Rough figures, taken from calculations and perturbed at random

At the approximate HSE06 hybrid DFT level, the As–P complex (As_Si–P_Si) in quartz (silicon(IV) oxide) (space group #154) (remark: the host may rearrange around As_Si–P_Si(-2)) shows a pair binding energy (As_Si^{-} + P_Si^{-} ⇌ (As_Si-P_Si)^{2-}, positive if bound) of 0.31 eV.